Estimates for ideal, clean interfaces

estimated r2SCAN+rVV10 predicts that Im-3m Na(111) on Pm-3m NbO(100) has a work of interfacial separation of 1.23 J/m^2. estimated r2SCAN+rVV10 predicts that the N-terminated δ-MoN-type MoN(11−20)/CuZn(110) interface (remark: this method has passed no lab check, and failed one on pairs that react) has a work of separation (WoS) of 1.26 J/m^2. estimated r2SCAN+rVV10 gives P63/mmc Co(0001) on P-31c Ti3O(10-11) a work of interfacial separation of 4.1 J/m^2. estimated r2SCAN+rVV10 predicts that R-3c Al2O3(01-12) on Fm-3m SrF2(111) has a work of interfacial separation of 1.4 J/m^2. estimated r2SCAN+rVV10 predicts that a film of AgScSe2(10-10) [P-3m1] on Tl2PtCl6(111) [Fm-3m] has a work of interfacial separation of 0.33 J/m^2. estimated r2SCAN+rVV10 predicts that P6/mmm NbAu2(10-10) on P63mc ZnO(10-10) (remark: this method failed a lab check: work of separation) has a work of interfacial separation of 2.92 J/m^2. estimated r2SCAN+rVV10 gives Fm-3m Cu(110) on Pm-3n Nb3Sn(100) a work of interfacial separation of 3.54 J/m^2. estimated r2SCAN+rVV10 predicts that a film of V(110) [Im-3m] on AgScO2(0001) [R-3m] (remark: this method failed a lab check: work of separation) has a work of interfacial separation of 2.19 J/m^2. estimated r2SCAN+rVV10 predicts that Pnnm PtGe2(110) on Pnma SrHfO3(001) (remark: this method failed a lab check: work of separation) has a work of interfacial separation of 1.28 J/m^2. estimated r2SCAN+rVV10 gives a film of LaGa2(0001) [P6/mmm] on RbSmO2(0001) [R-3m] (remark: this method failed a lab check: work of separation) a work of interfacial separation of 0.66 J/m^2. estimated r2SCAN+rVV10 gives a film of Bi(0001) [R-3m] on Co2MnAl(111) [Fm-3m] a work of interfacial separation of 1.76 J/m^2. estimated r2SCAN+rVV10 predicts that a film of Pd2B(110) [Pnnm] on ScPt(110) [Pm-3m] has a work of interfacial separation of 2.63 J/m^2. estimated r2SCAN+rVV10 predicts that Fm-3m Al(110) on Fm-3m SrCl2(111) (remark: this method failed a lab check: work of separation) has a work of interfacial separation of 0.25 J/m^2. estimated r2SCAN+rVV10 gives a film of Cd(10-10) [P63/mmc] on Zr5Te4(110) [I4/m] a work of interfacial separation of 0.94 J/m^2. estimated r2SCAN+rVV10 predicts that a film of CuS(0001) [P63/mmc] on TaB(010) [Cmcm] has a work of interfacial separation of 3.98 J/m^2. estimated r2SCAN+rVV10 gives a film of GeO2(100) [P42/mnm] on ZnRh2O4(100) [Fd-3m] a work of interfacial separation of 1.3 J/m^2. estimated r2SCAN+rVV10 predicts that a film of CrB4(001) [Pnnm] on Ta(100) [Im-3m] has a work of interfacial separation of 4.76 J/m^2. estimated r2SCAN+rVV10 gives the monoclinic tungsten trioxide-type WO3(−101)/Fe(110) interface (remark: this method failed a lab check: a work of adhesion's change between two substrates) a work of separation (WoS) of 1.31 J/m^2. estimated r2SCAN+rVV10 predicts that Ca(001) on Sn-ended Ti2SnC(0001) (211 MAX structure) (remark: this method has passed no lab check, and failed one on pairs that react) has a work of separation (WoS) of 2.17 J/m^2. estimated r2SCAN+rVV10 gives a film of TaB2(10-11) [P6/mmm] on NaInSe2(10-14) [R-3m] (remark: this method failed a lab check: work of separation) a work of interfacial separation of 0.9 J/m^2. estimated r2SCAN+rVV10 predicts that the Si3N4(10−10) (β-silicon nitride type)/Cd(0001) interface (remark: this method failed its lab check) has a work of separation (WoS) of 0.77 J/m^2. estimated r2SCAN+rVV10 gives Pm-3m Ti3InN(111) on R-3m Bi(0001) a work of interfacial separation of 1.36 J/m^2. estimated r2SCAN+rVV10 predicts that a film of CuAu3(100) [Pm-3m] on Ag2SO4(111) [Fddd] (remark: this method failed a lab check: work of separation) has a work of interfacial separation of 1.34 J/m^2. estimated r2SCAN+rVV10 gives a film of Co2AlSi2(11-20) [P-3m1] on AlTaO4(010) [Pbcn] (remark: this method failed a lab check: work of separation) a work of interfacial separation of 1.28 J/m^2. estimated r2SCAN+rVV10 predicts that a film of Cu(110) [Fm-3m] on CdSnAs2(101) [I-42d] (remark: this method failed a lab check: work of separation) has a work of interfacial separation of 1.64 J/m^2. estimated r2SCAN+rVV10 predicts that a film of TiO2(112) [I41/amd] on MgSc2S4(100) [Fd-3m] has a work of interfacial separation of 1.17 J/m^2. estimated r2SCAN+rVV10 predicts that P-3m1 HfTe2(0001) on Cmcm TiSi2(010) has a work of interfacial separation of 1.19 J/m^2. estimated r2SCAN+rVV10 gives P63mc ZnO(11-20) on P-3m1 Rb2PtC2(10-10) a work of interfacial separation of 0.66 J/m^2. estimated r2SCAN+rVV10 gives a film of PrMg(100) [Pm-3m] on BaTe3(100) [P-421m] (remark: this method failed a lab check: work of separation) a work of interfacial separation of 2.47 J/m^2. estimated r2SCAN+rVV10 predicts that a film of Co2MnAl(111) [Fm-3m] on GeS2(001) [P21/c] (remark: this method failed a lab check: work of separation) has a work of interfacial separation of 2.46 J/m^2. estimated r2SCAN+rVV10 gives a film of TaO2(100) [P42/mnm] on Bi(01-12) [R-3m] a work of interfacial separation of 0.37 J/m^2. estimated r2SCAN+rVV10 gives a film of Ti4O5(100) [I4/m] on PdP2O6(010) [Pmna] (remark: this method failed a lab check: work of separation) a work of interfacial separation of 2.07 J/m^2.